Properties predicted by machine learning for known or invented materials (not first-principles results).

When ClIK₆O₂ (space group P4/mmm) is calculated with ML-r2SCAN+rVV10 (remark: without LO-TO splitting), the highest Γ-point phonon frequency is 328 cm⁻¹.